Estimates, from a fitted model

Columns: ML-estimated enthalpy of formation from the elements [eV/atom]; ML-estimated coefficient of thermal conductivity [W/(m K)]; ML-estimated incompressibility [GPa]; ML-estimated tensile modulus [GPa]; ML-estimated temperature of fusion [K]
MoSe6W = -0.40 3.52 25.7 43.2 1017
Zr3Rb7Cl19 = -2.27 0.76 13.6 19.2 979
Na2FeCl6 (Fm-3m) = -1.46 1.33 18.1 21.1 601
ZrTi2 = -0.04 16.3 98 95 1720
LiPb₂I₅ = -0.79 0.338 15.4 20.4 705
BaAlCl₅ = -2.39 0.84 19.3 23.9 720
AgMnO2 = -1.38 3.67 120 100 1606
Ni₃N₀.₄₄O₀.₆₆ = -0.29 23.9 191 181 1337
CsSb₂Se₆ = -0.43 0.73 16.8 23.2 770
Zr2Mg = -0.05 18.5 72 95 1448
Ni₃WO₆ = -1.65 5.2 180 204 1932
AlH₄P₃Se₂O₁₃ = -1.87 1.59 34.2 63 739
Ni2W3S10 = -0.61 9.2 52 81 1289
C₀.₈B₄.₂₂₂N₀.₂ = -0.18 52 209 411 2396
Gd₀.₃Ca₁.₇Ni₇ = -0.17 23.6 122 145 1495
cubic TiPd₀.₀₂₆₁Ge₀.₈₄₃₉ (Fm3̄m) = -0.72 3.90 141 214 1878
Cd₃Br = -0.35 14.7 34.8 32.9 621
RuPbO₄ = -1.11 3.08 120 121 1177
V₂Ni₄Ag₂Ru = -0.03 17.5 175 189 1350
Eu₄TeCl₆ = -2.64 1.01 39.8 46.8 1205
TaSbF₁₀ = -2.78 1.24 14.2 29.1 409
Ca6Mg9N10 = -0.99 8.7 100 174 1738
CsGaH₄ = -0.25 1.77 9.2 13.0 469
La₃Ge₄ = -0.85 2.62 70 93 1530